Estimates, from a fitted model

# ML-estimated forbidden gap [eV]; ML-estimated formation enthalpy [eV/atom]; ML-estimated thermal expansion coefficient α [10⁻⁶ K⁻¹]; ML-estimated bulk modulus [GPa]
Pb0.27Sn0.73Te | 0.07 -0.32 20.4 40.2
Co3GeRu2O9 | 1.0 -1.38 9.5 193
Nd4Ni2.55Co0.45O10 | 1.2 -2.73 11.7 157
Na2EuSnSe4 (No. 40) | 2.1 -1.30 20.1 28.4
RbSnBr2.32Cl0.68 | 2.4 -1.38 29.8 15.2
Ru0.85W0.15S1.96 | 1.4 -0.65 7.9 169
Sr2MoO5 | 3.5 -2.81 13.5 70
TeSe2 | 1.2 -0.03 27.3 19.2
Cs2CBr6 (No. 225) | 3.6 -1.07 45.9 9.3
Co0.2Pb1.8O3 | 1.9 -1.09 12.4 91
Pnma Sb0.06Bi0.94Se3As | 0.9 -0.21 17.7 34.1
TaNaS2O7 | 4.2 -2.01 19.2 32.2
Tl2Sc2OS3 | 1.7 -1.80 15.2 58
TlAl0.9Fe0.1Mo2O8 | 2.9 -2.11 12.7 40.4
Ba2PI3O11 | 4.2 -1.65 24.6 40.7
Li2ZnSn3S8 | 2.1 -0.82 14.2 52
CdGeO2.91Se0.09 | 3.6 -1.73 7.6 143
Ni0.9Mg0.1C2S2N2 | 2.6 0.10 16.7 20.5
NdTe2ClO5 | 3.8 -1.98 16.0 50
CsPbI0.29Br2.71 | 2.3 -1.38 31.5 14.7
Eu(AsSe2)2 | 1.3 -0.74 16.4 30.4
WS1.9Se0.1 | 2.0 -0.88 7.2 58
chlorogermane (GeH3Cl) | 6.2 -0.25 30.9 7.6
SiN0.01C0.99 | 2.8 -0.35 2.5 218